Output of a DFT surrogate for materials that may not exist (not calculations):

ML-r2SCAN+rVV10 with HSE06 band edges run on lead(001) deposited on calcium fluoride (110) finished: electron barrier = 4.5 eV
ML-r2SCAN+rVV10 with HSE06 band edges run on titanium aluminide (101) deposited on lanthanum gallate (100) finished: electron barrier = 1.3 eV
ML-r2SCAN+rVV10 with HSE06 band edges run on Ta(110) on CdF2(111) (fluorite structure) finished: electron barrier = 0.2 eV
ML-r2SCAN+rVV10 with HSE06 band edges run on gold(111) deposited on TiO2-terminated barium titanate (001) finished: electron barrier = 0.5 eV
ML-r2SCAN+rVV10 with HSE06 band edges run on thallium(0001) deposited on polar orthorhombic hafnia-type hafnium oxide (110) finished: electron barrier = 2.5 eV
ML-r2SCAN+rVV10 with HSE06 band edges run on copper(111) deposited on β-silicon nitride-type silicon nitride (10−10) finished: electron barrier = 3.7 eV
ML-r2SCAN+rVV10 with HSE06 band edges run on CuAu(101) on BeO(10−10) (wurtzite structure) finished: electron barrier = 5.6 eV
ML-r2SCAN+rVV10 with HSE06 band edges run on yttrium(0001) deposited on lithium chloride (001) finished: electron barrier = 2.4 eV